Estimates, from a fitted model

For each compound: ML-estimated shear modulus [gigapascals]; ML-estimated total thermal conductivity [W/m·K]; ML-estimated bulk modulus [GPa]; ML-estimated enthalpy of formation [eV/atom]
MnBr0.2O1.96H0.32 = 38.2, 2.8, 81, -1.76
Cu3Sc [I4/mmm] = 42.1, 61, 108, -0.21
Nb$_5$B$_2$Si = 152, 36, 227, -0.70
Li4Mg2Si2MoC = 45.8, 2.8, 60, -0.22
Na$_2$TaF$_7$ = 16.0, 1.4, 28.9, -3.30
GeS$_5$Sc$_6$ = 58, 21, 97, -1.95
Mg$_{0.02}$Ni$_{0.98}$F$_2$ = 46.1, 9, 117, -2.30
B$_4$I$_6$CO = 7.5, 2.5, 12.0, -0.21
V$_{0.96}$Dy$_{0.04}$S$_2$ = 27.4, 4.1, 52, -0.99
WC$_2$ = 310, 120, 398, -0.09
ORuTi$_2$ = 90, 18, 211, -1.57
Cr$_2$V = 88, 41, 222, -0.01
CrAs$_3$ = 62, 5.0, 94, -0.17
SrY2Al2O7 [I4/mmm] = 110, 4.4, 176, -3.65
BaAgF$_3$ = 17.7, 1.2, 57, -2.89
CaNbO = 62, 15, 122, -1.99